Surrogate-model predictions

Formula, Symmetry, Case, Theory, Remark, Result
monoclinic ZrO2, -, Y–W complex (Y_{Zr}–W_{Zr}), estimated HSE06, shallow levels aren't counted, (0/-) thermodynamic transition level above the valence band edge 3.74 eV
diamond-cubic Ge, Fd-3m, N on Ge's site next to P on Ge's site, ML-HSE06, -, binding energy of the complex (positive if bound) for Fermi level at the valence band maximum 0.42 eV
α-Al2O3, "R-3c, rhombohedral", Na–C complex (Na_{Al}–C_{O}), estimated HSE06, -, binding energy of the complex (positive if bound) for Fermi level at the valence band maximum 3.17 eV
4H-SiC, "P63mc, hexagonal", "P diffusing interstitially, q=+2", surrogate r2SCAN, -, migration barrier 1.78 eV